Estimated by a model fitted to DFT

formula; method; remark; result
film of ScRh3(110) on Nb2Se3(10-1); surrogate r2SCAN+rVV10; -; separation work 1.97 J m⁻²
film of Mo3B2(100) on AlF3(01-12); surrogate r2SCAN+rVV10; this method failed a lab check: work of separation; separation work 0.8 J m⁻²
film of Ni2Ge(100) on TmMg(110); surrogate r2SCAN+rVV10; -; separation work 3.28 J m⁻²
I41md TaAs(101) on P4/mbm Hf3Si2(111); surrogate r2SCAN+rVV10; -; separation work 3.77 J m⁻²
film of Li(110) on PrMg2(100); surrogate r2SCAN+rVV10; -; separation work 1.3 J m⁻²
film of Ti2O(01-11) on AlN(10-10); surrogate r2SCAN+rVV10; this method failed a lab check: work of separation; separation work 2.5 J m⁻²
film of LaPb3(110) on LaLuO3(100); surrogate r2SCAN+rVV10; this method failed a lab check: work of separation; separation work 1.11 J m⁻²
film of CoB(110) on HfRu(111); surrogate r2SCAN+rVV10; -; separation work 5.26 J m⁻²
film of CrO2(110) on Pt2Si(101); surrogate r2SCAN+rVV10; -; separation work 1.42 J m⁻²
TiN(001) on ZrO2(001) (baddeleyite structure); surrogate r2SCAN+rVV10; this method failed a lab check: a work of adhesion's change between two substrates; ideal work of separation (W_sep) 1.09 J m⁻²
film of Bi2Ir2O7(110) on CaCl2(010); surrogate r2SCAN+rVV10; this method failed a lab check: work of separation; separation work 0.76 J m⁻²
film of VRh3(110) on Mo2GaC(0001); surrogate r2SCAN+rVV10; -; separation work 5.22 J m⁻²